1. 1L-arsenene/Ga(010) interface: ML-r²SCAN+rVV10 with HSE06 band edges (remark: this method failed a lab check) electron barrier 0.7 eV
2. 1L-MoTe2/Au(110) interface: ML-r²SCAN+rVV10 with HSE06 band edges (remark: this method failed a lab check) electron barrier 0.5 eV
3. 1L-SnSe2/NiSi2(111) interface: ML-r²SCAN+rVV10 with HSE06 band edges (remark: this method failed a lab check) electron barrier 0.0 eV
4. monolayer WSi2N4 on IrTe2: ML-r²SCAN+rVV10 with HSE06 band edges (remark: this method failed a lab check) electron barrier 2.0 eV
5. 1L-PdSe2/Cr(110) interface: ML-r²SCAN+rVV10 with HSE06 band edges (remark: this method failed a lab check) electron barrier 1.1 eV
6. 1L-antimonene/Nb2CS2 interface: ML-r²SCAN+rVV10 with HSE06 band edges (remark: this method failed a lab check) electron barrier 1.6 eV
7. 1L-MoSi2N4/Td-WTe2 interface: ML-r²SCAN+rVV10 with HSE06 band edges (remark: this method failed a lab check) electron barrier 0.9 eV
8. 1L-Sb2Te3/Ni(100) interface: ML-r²SCAN+rVV10 with HSE06 band edges (remark: this method failed a lab check) electron barrier -0.2 eV
9. 1L-PdSe2/Nb(110) interface: ML-r²SCAN+rVV10 with HSE06 band edges (remark: this method failed a lab check) electron barrier 1.1 eV
10. 1L-MoSi2N4/TiN(100) interface: ML-r²SCAN+rVV10 with HSE06 band edges (remark: this method failed a lab check) electron barrier -0.1 eV
11. 1L-GeS/NbSe2 interface: ML-r²SCAN+rVV10 with HSE06 band edges (remark: this method failed a lab check) electron barrier 2.1 eV
12. 1L-WSSe (Se side down)/In(101) interface: ML-r²SCAN+rVV10 with HSE06 band edges (remark: this method failed a lab check) electron barrier 0.7 eV